# Predictions of a model fitted to DFT

1. TiTe2 (titanium telluride) in C2/m: ML-r2SCAN+rVV10 single-crystal elastic constant C66 21.8 GPa
2. Mg3CdO4 (magnesium cadmium oxide) in Pmmm: ML-r²SCAN single-crystal elastic constant C66 111.8 GPa
3. VS3 (vanadium sulfide) in P21/m: ML-r2SCAN+rVV10 single-crystal elastic constant C66 33.0 GPa
4. Tm2OsSi6 (thulium osmium silicide) in Pbam: ML-r²SCAN single-crystal elastic constant C66 95.6 GPa